# Predictions of a model fitted to DFT for real and hypothetical materials (not calculations)

## Li3WO4 [P2/c], O vacancy, in the growth that favours it most
ML-r2SCAN with HSE06 band edges results
remark: further charges may be stable
defect formation energy with EF halfway between the VBM and CBM: 1.61 eV

## ordered CdSe0.25S0.75 [R3m], manganese atom occupying a cadmium lattice site, in the growth that favours it most
ML-r2SCAN+rVV10 with HSE06 band edges results
remark: further charges may be stable
defect formation energy with EF halfway between the VBM and CBM: -0.06 eV